{"formula": "TiC(100)–1L WSi2N4 interface", "xc": "ML-r²SCAN+rVV10 with HSE06 band edges", "remark": "this method failed a lab check", "n-type SBH [eV]": 1.39}
{"formula": "monolayer BiOBr on Sb(01-12)", "xc": "ML-r²SCAN+rVV10 with HSE06 band edges", "remark": "this method failed a lab check", "n-type SBH [eV]": -0.29}
{"formula": "Ga(010)–1L GeSe interface", "xc": "ML-r²SCAN+rVV10 with HSE06 band edges", "remark": "this method failed a lab check", "n-type SBH [eV]": 0.94}
{"formula": "Sn(101)–1L GeSe interface", "xc": "ML-r²SCAN+rVV10 with HSE06 band edges", "remark": "this method failed a lab check", "n-type SBH [eV]": 0.93}
{"formula": "monolayer PdS2 on Nb2CS2", "xc": "ML-r²SCAN+rVV10 with HSE06 band edges", "remark": "this method failed a lab check", "n-type SBH [eV]": 1.51}
{"formula": "Ti3C2Cl2–1L phosphorene interface", "xc": "ML-r²SCAN+rVV10 with HSE06 band edges", "remark": "this method failed a lab check", "n-type SBH [eV]": 0.72}
{"formula": "RhTe2–1L WSi2N4 interface", "xc": "ML-r²SCAN+rVV10 with HSE06 band edges", "remark": "this method failed a lab check", "n-type SBH [eV]": 2.03}
{"formula": "monolayer GaSe on TiC(100)", "xc": "ML-r²SCAN+rVV10 with HSE06 band edges", "remark": "this method failed a lab check", "n-type SBH [eV]": 1.04}